ML-r2SCAN+rVV10 gives glassy Si-Al-Ca-O (cation ratio Si:Al:Ca = 61:33:6) (remark: a learned potential made the glass) an E_form of -3.06 eV/atom. ML-HSE06 gives CsP2O5 in Cmc2_1 an ε_inf of 2.32. ML-r²SCAN gives Zn2Be2Se3S in P2 an electronic part of the relative permittivity at the r²SCAN level of 5.80. ML-HSE06 + SOC predicts that Ga0.5In0.5P/InP, strained to GaAs (110) (remark: this method failed a lab check) has an E_c(InP) - E_c(In0.5Ga0.5P) of -0.29 eV. ML-r²SCAN predicts that a VCoSi/Si(110) Schottky contact has an interfacial energy per unit area (γ_int) of 1.51 J/m2. ML-r2SCAN+rVV10 predicts that PtHfS4 in P2/m has a shear modulus of 25.3 GPa. ML-r²SCAN predicts that SrPtAs in P63/mmc has a plasma frequency of 4.90 eV. ML-HSE06 + SOC predicts that In0.625Al0.375As0.875P0.125/AlAs on In0.8125Ga0.1875As(110) (remark: this method failed a lab check) has an E_v(In0.625Al0.375As0.875P0.125) - E_v(AlAs) of 0.12 eV. ML-r2SCAN+rVV10 predicts that BiAl2Te4 in P4/nnc has a shear modulus of 17.3 GPa. ML-r2SCAN+rVV10 gives amorphous Fe oxynitride with 31% N (remark: a learned potential made the glass) a Young's modulus of 113 GPa. ML-r2SCAN+rVV10 gives glassy (La0.6Bi0.4)2O3 (remark: a learned potential made the glass) a Young's modulus of 56 GPa. ML-r2SCAN+rVV10 gives glassy Sr-doped Al2O3 (4 cation % Sr) (remark: a learned potential made the glass) a mass density (ρ) of 3.23 g/cm^3. ML-r2SCAN+rVV10 predicts that glassy zirconium-hafnium-carbon-hydrogen (32 at.% Zr, 7 at.% Hf, 9 at.% C and 52 at.% H, ρ = 1.583 g/cm³) (remark: a learned potential made the glass) has an E_form of -0.63 eV/atom. ML-r2SCAN+rVV10 gives AgGaTeSe in I2_12_12_1 (T = 300 K) an isotopically pure lattice thermal conductivity of 0.61 W/(m·K). an ML model of the study of a defect (r2SCAN+rVV10, against HSE06's band edges) gives H_i in Bi2Se2S in Pnma (remark: further charges may be stable) a defect formation enthalpy at mid-gap E_F under the growth conditions most favourable to the defect of 0.62 eV. ML-r2SCAN with HSE06 band edges gives a Nb3Ga/SiGe(110) Schottky contact (remark: this method failed a lab check) an n-type Schottky barrier of 0.52 eV. ML-r2SCAN+rVV10 with HSE06 band edges gives Pnnm FeAs2(010) on P-31m CaSb2O6(10-11) an E_v(FeAs2) - E_v(CaSb2O6) of 2.96 eV. ML-HSE06 gives Ba3Mg2Bi4 in C2/m a predicted energy band gap of 0.00 eV. ML-r2SCAN+D3 gives glassy arsenic-selenium-sulfur (8 at.% As, 77 at.% Se and 15 at.% S) (remark: a learned potential made the glass) a predicted bandgap without tail states of 1.69 eV. ML-r2SCAN+rVV10 gives the (1 0 0) facet of Al3Cu5Sn2Se10 in Pnma a surface energy per unit area of 0.44 J/m2. ML-r2SCAN+rVV10 predicts that Ti3AlN(100) covered by ZnSiO3(110) (remark: this method failed a lab check) has a work of separation W_sep of 2.13 J/m2. ML-r²SCAN gives Al5P3S3 in Pmm2 an incompressibility of 58 GPa. ML-r²SCAN predicts that amorphous SiO2/HfO2 with an oxide layer of 75% Sr and 25% Te (remark: a learned potential made the glass; this method failed a lab check; the HfO2 is largely crystalline) has a threshold voltage shift of -1.024 V. ML-r2SCAN+U predicts that Cs2La2Ti3O10 in C2/c has an average linear thermal expansion coefficient at 300 K of 13.4 10⁻⁶/K.